Estimated by a model fitted to DFT

According to estimated HSE06, Al in place of one Si atom next to substitutional Be on the C sublattice in 4H-SiC (remark: shallow levels aren't counted) has a transition level for 0/-1 relative to the VBM of 0.96 eV.
At the ML-predicted HSE06 level, Y on Hf's site next to interstitial O in monoclinic HfO2 shows a stabilization energy of the pair in Y_Hf(-1) + O_i(+2) → Y_Hf–O_i(+1) of 0.94 eV.
At the ML-estimated HSE06 level, a vacancy of Al next to interstitial Na in α-Al2O3 shows a binding energy (positive if they attract) (v_Al(-2) + Na_i(+1) → v_Al–Na_i(-1)) of 2.57 eV.
According to estimated HSE06, the Ga_Al-Ni_i complex in wurtzite AlN has a binding energy (positive if they attract) (between neutral defects) of 0.12 eV.
At the estimated HSE06 level, a complex of iron at a zinc site and indium replacing a zinc atom in wurtzite ZnO shows a stabilization energy of the pair in Fe_Zn(0) + In_Zn(+1) → Fe_Zn–In_Zn(+1) of 0.08 eV.
According to ML-HSE06, the C_O-S_O complex in Hf0.5Zr0.5O2 in hafnia's polar orthorhombic form, with Hf and Zr in alternate (001) planes has a binding energy (positive if they attract) (C_O(+2) + S_O(0) → C_O–S_O(+2)) of 1.55 eV.
At the ML-estimated HSE06 level, La on the Zn sublattice adjacent to the Lu_Ga substitutional defect in InGaZnO4 in P2/m (an ordered alloy) shows a binding energy (positive if they attract) (La_Zn(+1) + Lu_Ga(0) → La_Zn–Lu_Ga(+1)) of 0.1 eV.
According to ML-predicted HSE06, a nearest-neighbor pair of Zr substituting for In and As replacing an In atom in cubic In2O3 has an energy gain upon As_In(0) + Zr_In(+1) → As_In–Zr_In(+1) of 0.26 eV.
According to surrogate HSE06, substitutional Br on the O sublattice next to a Cr atom at an interstitial site in alpha-quartz SiO2 in P3221 has a binding energy (positive if they attract) (Fermi level at the conduction band's bottom) of 0.37 eV.
According to surrogate r2SCAN, Mn in interstitial configuration in the 0 charge state in GaSb (zinc-blende) has a rate-limiting migration barrier of 0.36 eV.
At the ML-predicted r2SCAN level, Al interstitial in the +1 charge state in ZrSiO4 (zircon-type) shows a long-range migration barrier of 1.3 eV.
At the ML-HSE06 level, a complex of Te at a Si site and a Mn_i interstitial in diamond cubic Si in Fd-3m (remark: shallow levels aren't counted) shows a thermodynamic charge transition level (+2/+1) from the valence band of 0.3 eV.
According to ML-estimated HSE06, Si replacing a Ge atom paired with an extra, interstitial C atom in germanium has a binding energy (attraction positive) for Si_Ge(0) + C_i(0) → Si_Ge–C_i(0) of 0.52 eV.
At the ML-estimated HSE06 level, the O-on-C substitution with Ag substituting for C as its nearest neighbour in C in Fd-3m shows a fixed-charge binding energy (q = -2) of 5.27 eV.
According to ML-predicted r2SCAN, P_int [+5] in GaN in P63mc (wurtzite) has a migration enthalpy of 2.24 eV.
According to ML-estimated HSE06, a complex of a fluorine atom occupying an oxygen site and strontium replacing a lanthanum atom in hexagonal La2O3 has a binding energy (positive if they attract) (between neutral defects) of 4.8 eV.
At the ML-estimated HSE06 level, a nearest-neighbor pair of a H interstitial and Lu substituting for Ga in β-Ga2O3 shows a charge-conserving binding energy for Lu_Ga(0) + H_i(+1) → Lu_Ga–H_i(+1) of 0.1 eV.
According to ML-r2SCAN, C-site Cr with an adjacent C vacancy in TiC (rock-salt) has a migration barrier of 4.79 eV.
At the surrogate HSE06 level, a vacant F site directly beside the Y-on-Ca substitution in cubic CaF2 shows a stabilization energy of the pair in Y_Ca(+1) + v_F(0) → Y_Ca–v_F(+1) of 0.3 eV.
At the surrogate HSE06 level, lithium in place of one zinc atom paired with an extra, interstitial sodium atom in zinc-blende ZnTe shows a binding energy of the 0 complex of 0.5 eV.
According to ML-predicted HSE06, W at a Zr site paired with a Zn_Zr substitution in monoclinic ZrO2 in P21/c has a binding energy (attraction positive) for W_Zr(+1) + Zn_Zr(-2) → W_Zr–Zn_Zr(-1) of 0.67 eV.
At the ML-HSE06 level, a nearest-neighbor pair of Y replacing a B atom and Mg substituting for B in h-BN in P63/mmc shows a binding energy (Fermi level at the conduction band's bottom) of 0.46 eV.
At the ML-HSE06 level, the Ag_Mg-O_i pair in rock-salt MgO (remark: shallow levels aren't counted) shows a -1/-3 transition level relative to the CBM (downward) of 1.62 eV.
According to surrogate HSE06, W at a site normally held by La directly beside an interstitial C atom in rhombohedral LaAlO3 (remark: shallow levels aren't counted) has a E(0/-1) − E_VBM of 3.88 eV.